A fitted model's guesses for materials that may not exist.

At the ML-r2SCAN+rVV10 level, LaBr₃(10-11)/KF(100) (remark: this method failed a lab check) shows a work of separation of 0.12 J/m2.
At the ML-r2SCAN level, Ni alloyed with Sc (T = 650 K) shows a GB segregation free energy of -0.93 eV.
At the ML-r2SCAN level, ScSi on Cd2SeTe(110) shows a γ_int of -0.34 J/m2.
At the ML-r2SCAN+D4 level, an ordered LuI₀.₅Br₂.₅(1 0 1) slab in F222 shows an E_vac − E_VBM of 6.98 eV.